VDyBa2S6    ML-estimated static dielectric constant    28.8
AlGd3O6 (#36)    ML-estimated static dielectric constant    12.2
P-3m1 Nb2Se15Sr5Ta2    ML-estimated static dielectric constant    19.9